Neither calculated nor measured, every value below is a machine-learned model's estimate of what the named method would find. Some random noise has been added.

Within ML-estimated r2SCAN, the interfacial segregation energy (energy at the preferred interface site, taking the semiconductor interior as zero) for the B-on-Si substitution at an interface site in the Ta<sub>2</sub>C/Si(001) stack (remark: an idealized interface) comes to -0.81 eV.
For a system consisting of the HfGe/SiGe(001) interface with substitutional In (remark: an idealized interface), the ML-estimated r2SCAN segregation energy (minimum dopant energy over interface sites minus its energy within the semiconductor) is -0.4 eV.
Going by ML-estimated r2SCAN, the best-site segregation energy for one Pd atom in an interstitial position at the interface of Ge(001) with an overlayer of VB (remark: an idealized interface) should be -1.98 eV.
For reference, the ML-estimated r2SCAN segregation energy per dopant atom for W at an interstitial site placed at the ReSi-on-Si(111) interface (remark: an idealized interface) is about -2.3 eV.
Estimated dopant segregation energy (positive if the dopant prefers the semiconductor interior to every interface site) for Te on the Si sublattice placed at the BaSi-on-Si(001) interface (remark: an idealized interface) (ML-estimated r2SCAN): -3.32 eV.
